# Predictions of a model fitted to DFT

Compound & Symmetry & Functional & Result \\
\hline
RbNaSc$_6$Te$_5$S$_9$ & Cm, #8 & ML-r2SCAN+rVV10 and r2SCAN & stiffness coefficient c$_{11}$ 75 GPa \\
KInW$_2$O$_8$ & C2/c, #15 & ML-DFT (r2SCAN) & refractive index n 1.99 \\